A neutral K vacancy in hexagonal Cr3KSi2O9 (space group P63/mmc, no. 194) (K-rich) was studied in ML-r2SCAN, where its E_f equals 4.05 eV.

Within ML-r²SCAN+U+rVV10, Rb2MgVCl6 (space group P-3m1) is found to have an estimated bandgap of 3.31 eV.

Pu vacancy migration in monoclinic PuPdBaS3 (space group P21/m, no. 11) (ion charge: 1, path: the easiest) was studied in ML-r²SCAN+rVV10 on a learned potential's paths, where its E_mig equals 1.85 eV.

The (0001) surface of SmGa3C3 (space group P-6m2) was studied in ML-r2SCAN, where its work function φ equals 2.59 eV.

Within ML-r2SCAN, monoclinic Cs3Si3As6Pd8W (space group P21/c, no. 14) is found to have a bulk modulus K of 37.5 GPa.

Within ML-r2SCAN, Y2MgPdO6 (space group P21/c) is found to have a modulus of elasticity in shear of 83 GPa.

amorphous (Ga2O3)0.64(K2O)0.28(P2O5)0.08 was studied in ML-r²SCAN with HSE06's shift (remark: a learned potential made the glass; this method failed a lab check), where its estimated Tauc band gap equals 3.83 eV.

Within ML-r²SCAN+rVV10, monoclinic NiZnY2Se5 (space group C2/m, no. 12) is found to have an effective mass of holes of 0.84 m0.

Na2Zn4GeO6 (space group R-3m) was studied in ML-r2SCAN, where its high-frequency dielectric constant ε∞ (r2SCAN) equals 4.02.

amorphous Hf60La40 oxynitride with 50% N was studied in ML-r²SCAN with HSE06's shift (remark: a learned potential made the glass; this method failed a lab check), where its estimated Tauc band gap equals 3.13 eV.

Fm-3m Rb2PbCl6(110) on F-43m ZnTe(110) was studied in ML-r²SCAN+rVV10 with HSE06 band edges, where its valence band step from ZnTe to Rb2PbCl6 equals -2.27 eV.

Within ML-r2SCAN, rhombohedral AlRbO2 (space group R-3m, no. 166) (at 300 K) is found to have a phonon thermal conductivity of the isotopically pure crystal of 11.9 W m⁻¹ K⁻¹.

monoclinic Pd9BiGa7Mn3 (space group Cm, no. 8) was studied in ML-r2SCAN, where its bulk modulus K equals 124 GPa.

Within ML-r2SCAN, a triclinic Al16Ag15LiSe8S24(1 1 2) slab (space group P1, no. 1) is found to have a specific surface energy of 0.55 J/m².

Within ML-r2SCAN, an ordered inverse spinel TiMg2O4(1 1 0) slab (from the bulk band edges) is found to have a valence band maximum below the vacuum level of 6.52 eV.

Within ML-r2SCAN, the (001) surface of BaZn(SiN2)2 (space group I-42d) is found to have a specific surface energy of 1.47 J/m².

Within an ML model of the study of adsorption in HSE06 (starting from r²SCAN's structures), a hexagonal CuZr5Sb3(21-30) slab (space group P63/mcm, no. 193) is found to have an adsorption energy E_ads of CO calculated with the HSE06 hybrid functional of -2.49 eV.

Within ML-r²SCAN+rVV10 with HSE06 band edges, a BN (0001) (P63/mmc)/PbTe (110) (Fm-3m) junction, coincidence cell 2 is found to have a valence band step from PbTe to BN of -2.03 eV.

an orthorhombic LiP3O8(1 0 0) slab (space group Immm, no. 71) was studied in ML-r2SCAN, where its specific surface energy equals 0.23 J/m².

Within ML-r²SCAN+rVV10 with HSE06 band edges, P-6m2 MoC(10-10) on C2/m MgV2O6(001) (remark: this method failed a lab check) is found to have a barrier height ΦBn of 0.97 eV.

Within ML-r²SCAN with HSE06 band edges, the Si (100)/ZrGa2 interface, with Al segregation (remark: this method failed a lab check) is found to have a barrier height ΦBn of 0.33 eV.

Ti (10-11)/1L-Sb2Te3 was studied in ML-r²SCAN+rVV10 with HSE06 band edges (remark: this method failed a lab check), where its barrier height ΦBn equals -0.14 eV.

Within ML-r2SCAN, a Ga3Be/amorphous HfO2 stack (remark: a learned potential made the glass) is found to have an unrelaxed interfacial separation energy per unit area of 1.59 J/m².

Within ML-HSE06, orthorhombic CoCdSe2 (space group Pmn21, no. 31) is found to have an ε∞ of 6.74.